compound; symmetry; theory; interband ε2 (3 eV)
Ta4NiP; P4/nbm, No. 125; ML-DFT-r2SCAN; 19.3
Fe4GeC2P; P-6m2, No. 187; ML-DFT-r2SCAN; 15.2
Pd5ZnMg6; Cmmm, No. 65; ML-DFT-r2SCAN; 6.98
MoRu3Si2; Pmc2_1, No. 26; ML-DFT-r2SCAN; 21.3
Ru2P2Se; P-3, No. 147; ML-r2SCAN+rVV10; 17.3
ScY2Au2In2Si4; P6_3/mmc, No. 194; ML-DFT-r2SCAN; 15.5
MgAu5Sb; P4/mmm, No. 123; ML-DFT-r2SCAN; 6.81
Sr3Ga7Sb12; P4/mmm; ML-DFT-r2SCAN; 19.5
SrAg9Ni2; I4_1/amd, No. 141; ML-DFT-r2SCAN; 6.24
Y3Ni7Ga2; R-3m, No. 166; ML-DFT-r2SCAN; 11.2
La5Se7; C2/m, No. 12; ML-r2SCAN+rVV10; 2.17
NaSc2SbPd2Rh; P1, No. 1; ML-DFT-r2SCAN; 12.8
Nb3As2Au; Amm2, No. 38; ML-DFT-r2SCAN; 16.6
Ce3Ga; P21/m; ML-DFT-r2SCAN; 15.9
Sr2YNi4Ge3; P-4m2; ML-DFT-r2SCAN; 8.9
Sn4SbGa5; I4/mmm; ML-DFT-r2SCAN; 6.93